Estimates for ideal, clean interfaces

I-42d CuGaSe2(110) on Fm-3m CaS(100) by estimated r2SCAN+rVV10 → ideal work of separation 0.56 J/m²
I4/mcm Ni2B(101) on I41/amd YSi2(101) by estimated r2SCAN+rVV10 → ideal work of separation 3.84 J/m²
Fm-3m RbBr(110) on Fd-3m C(110) by estimated r2SCAN+rVV10 → ideal work of separation 0.33 J/m²
Mg2Si(111) covered by RbLaO2(0001) by estimated r2SCAN+rVV10 → ideal work of separation 0.19 J/m²
InGaSb2(112) [zincblende (110)] covered by Pm(0001) by estimated r2SCAN+rVV10 (remark: this method failed a lab check: work of separation) → ideal work of separation 2.01 J/m²
Au(001) on a Sr-ended SrVO3(001) (cubic perovskite structure) substrate by estimated r2SCAN+rVV10 (remark: this method has passed no lab check, and failed one on pairs that react) → ideal work of separation 1.26 J/m²
KAgO(110) covered by PbSb2O6(10-11) by estimated r2SCAN+rVV10 → ideal work of separation 1.14 J/m²
Ti(10-10) covered by TiB(001) by estimated r2SCAN+rVV10 → ideal work of separation 5.72 J/m²